Surrogate-model predictions for possibly hypothetical materials (not simulated directly)

compound & theory & density ρ [g/cm³] \\
\hline
amorphous Si69Y20La11 oxynitride with 19% N & an ML model of a learned potential & 3.6 \\
a-Si$_{0.82}$Al$_{0.18}$O$_{1.41}$N$_{0.33}$ & an ML model of a learned potential & 2.5 \\
a-Al$_{2}$O$_{3}$-MgO-SiO$_{2}$-TiO$_{2}$ (molar ratio 51.5:19.7:18.2:10.6) & an ML model of a learned potential & 2.9 \\
a-Si$_{0.47}$Ta$_{0.36}$Mg$_{0.17}$O$_{1.16}$N$_{0.57}$ & an ML model of a learned potential & 4.9 \\